ML estimates for possibly hypothetical materials (not calculations).

Compound & Symmetry & Theory & Result \\
\hline
monoclinic NiSb$_{2}$F$_{8}$·6H$_{2}$O & P2$_{1}$/c & ML-r2SCAN+U & lattice vibrational free energy at 200 K 149.3 meV atom⁻¹ \\
rhombohedral intermetallic Sc$_{4}$ZrInAl$_{2}$ & R$\bar{3}$m & ML-r²SCAN & 13 component of the elastic stiffness tensor in Voigt notation 28 GPa \\
YPd2Po2 & P4/nmm & ML-r²SCAN & hydrostatic bulk modulus 74 GPa \\
trigonal lithium zinc aluminum fluoride (LiZnAlF$_{6}$) & P$\bar{3}$1c & ML-r2SCAN shifted to the HSE06 gap & n$_{⊥c}$ (λ = 589 nm) 1.43 \\